Estimates for ideal, clean interfaces

| Crystal | Method | Remark | Work of separation W_sep [J/m2] |
|---|---|---|---|
| hexagonal WN(10-10)/hexagonal Tm(10-11) junction | estimated r²SCAN+rVV10 | - | 3.75 |
| Sn(100) bonded to Sn-terminated CaSnO3(010) (orthorhombic perovskite type) | estimated r²SCAN+rVV10 | this method failed a lab check: a work of adhesion's change between two substrates | 1.15 |
| cubic CoSi(100)/hexagonal YGa2(10-11) junction | estimated r²SCAN+rVV10 | - | 2.42 |
| cubic HfO2(110)/tetragonal BaTe2(112) junction | estimated r²SCAN+rVV10 | - | 0.74 |
| hexagonal CdS(10-10)/hexagonal MnTe(10-12) junction | estimated r²SCAN+rVV10 | - | 0.67 |
| Fm-3m NdTe(100) on Pa-3 ZnSe2(100) | estimated r²SCAN+rVV10 | this method failed a lab check: work of separation | 1.44 |
| cubic BaO(100)/orthorhombic CaH2(011) junction | estimated r²SCAN+rVV10 | - | 0.72 |
| Fm-3m Ag(100) on Pmmn Cu3Al(100) | estimated r²SCAN+rVV10 | - | 2.42 |